# Approximate values from a learned model for real and hypothetical materials (not simulated directly)

[ML-r2SCAN] ReSbSiO₈ [C222₁]: optical permittivity ε_opt = 3.22
[ML-HSE06, on the structure from r2SCAN] Mn₃Hg₃TeWO₁₂ [P4/nmm]: optical permittivity ε_opt = 5.24
[ML-r2SCAN] Hg4Hf3GeN8 [P3m1]: ε_∞ (r2SCAN) = 9.4
[ML-r2SCAN] Ag₅Au₃Se₂S₈ [P-1]: ε_∞ (r2SCAN) = 8.8
[ML-HSE06] Li2InGaS4 [C2]: optical permittivity ε_opt = 4.44
[ML-r2SCAN] Hg(HF₂)₂ [Fddd]: optical permittivity ε_opt = 2.49
[ML-r2SCAN] TlNi2S3 [P-3m1]: optical permittivity ε_opt = 17.8
[ML-HSE06] Rb3B3O4(OH)4·2H2O [Cmc21]: optical permittivity ε_opt = 2.26
[ML-r2SCAN+U and HSE06] Cu3TiO4 [P2/m]: optical permittivity ε_opt = 6.01
[ML-r2SCAN] BaO₂ [R-3]: ε_∞ (r2SCAN) = 3.25
[ML-HSE06] Cu₂Sn₅Nb₄O₂₁ [C2]: optical permittivity ε_opt = 4.82
[ML-HSE06] LaBiO₃ [R3c]: optical permittivity ε_opt = 4.54
[ML-HSE06] Ba₂NBr [R-3m]: optical permittivity ε_opt = 4.68
[ML-r2SCAN] Cs4NiAuSbP3 [Amm2]: ε_∞ (r2SCAN) = 6.42
[ML-r2SCAN] Na₂TaAlO₅ [P-1]: ε_∞ (r2SCAN) = 3.27
[ML-HSE06] UPbSBr₂O₅ [P-4m2]: optical permittivity ε_opt = 4.06
[ML-HSE06] Sr₂FeTaO₆ [P-3m1]: optical permittivity ε_opt = 4.49
[ML-r2SCAN] ScNbAl₄O₁₀ [P-4]: ε_∞ (r2SCAN) = 3.66
[ML-r2SCAN and PBEsol+U] Na₈P₂S [C2/m]: optical permittivity ε_opt = 6.17
[ML-HSE06] Cd₃Al₂SeS₅ [R3]: optical permittivity ε_opt = 4.86
[ML-r2SCAN] AgMgAsS₄ [I-4]: ε_∞ (r2SCAN) = 5.30
[ML-r2SCAN] CuCo₄GaS₈ [F-43m]: optical permittivity ε_opt = 13.5
[ML-HSE06] BaBeB₄O₈ [P6₃mc]: optical permittivity ε_opt = 2.96
[ML-r2SCAN] CsGa2RuO6 [Cmcm]: ε_∞ (r2SCAN) = 4.40